Machine-learning estimates for materials that may not exist (not simulated directly).

Calculations on 1L ZrS3 on a Ga(010) electrode with ML-r²SCAN+rVV10 yield an unrelaxed interfacial cleavage energy of 0.88 J/m².

With ML-r²SCAN+rVV10 with HSE06 band edges, we obtain for the rhombohedral Al2O3(01-12)/cubic SrZrO3(100) heterointerface a valence band offset Ev(Al2O3) − Ev(SrZrO3) of -0.55 eV.

With ML-DFT-r2SCAN, we obtain for Li6Ca2Ag3F20 (space group P312) an electron effective mass of 17.8 mₑ.

With ML-r²SCAN+rVV10, we obtain for a film of WSi2(110) on Ba2PdF6(111) (remark: this method failed a lab check) a work of separation of 1.01 J/m².

Calculations on the (1 1 0) face of Mo4CP2 (space group Pbam, orthorhombic) with ML-DFT-r2SCAN yield a work function of 4.71 eV.

Calculations on MgTiN2 (space group Pna21) with ML-DFT-HSE06 yield a high-frequency dielectric constant ε∞ of 5.60.

Calculations on Ba3Ga2SnO8 (space group P1, triclinic) with ML-DFT-HSE06 yield an E_form of -2.31 eV/atom.

Calculations on the (0 2 1) face of NbMoIrPt (space group Pmmm, orthorhombic) with ML-DFT-r2SCAN yield a work function of 4.52 eV.